Q: What does ML-r2SCAN+rVV10 give for the I4/mcm W2B(101)/Fm-3m Au(111) interface?
A: The Φ(W2B) − Φ(Au) is -0.87 eV.